Estimated by a model fitted to DFT

The fluorine-nitrogen pair (F_i–N_i) in m-HfO2 was studied in ML-estimated hybrid DFT (HSE06), where its binding energy of the complex (F_i^× + N_i^•• → (F_i-N_i)^••, positive = bound) equals 1.42 eV.